README: all listed values are machine-learned estimates of what the stated method would give and should not be cited as calculations or measurements. Some random noise has been added.

For the defect in α-Ge made by adding the Li interstitial to a dopant-vacancy complex of composition NV, we find the estimated HSE06 attachment energy (one extra neutral interstitial joining a neutral cluster, positive if bound) to be 2.6 eV.
For a system consisting of the Pd$_\text{Ge}$–Br$_\text{Ge}$ complex in zinc-blende Si$_{0.5}$Ge$_{0.5}$ (F$\bar{4}$3m, an ordered alloy), the estimated HSE06 association energy (neutral pair from neutral constituents, > 0 is attractive) is 1.4 eV.
At the estimated HSE06 level, the pair binding energy for neutral defects (positive if bound) for substitutional germanium complexed with substitutional sulfur in elemental silicon (Si) is 0.46 eV.
Based on estimated HSE06, the pairing energy (energy released on pairing) for neutral pair from neutral constituents for a complex of an aluminum substitutional and a chlorine substitutional (Al_Si–Cl_Si) in silicon is estimated at 2.0 eV.
The estimated HSE06 binding energy of the complex for neutral defects (> 0 is attractive) for Na on Si's site next to interstitial Al in diamond cubic Si (Fd-3m) is about 4.4 eV.
The estimated HSE06 result for the binding energy (positive if they attract) (between neutral defects) of gold substituting for germanium next to platinum substituting for germanium in zinc-blende SiGe (alloy with ordered site occupancy) is 0.6 eV.
We consider the complex formed when an interstitial Cr atom joins the vacancy-centred BV cluster in diamond cubic Si (Fd$\bar{3}$m) (remark: all defects neutral), for which the estimated HSE06 binding energy of the added interstitial is 3.6 eV.
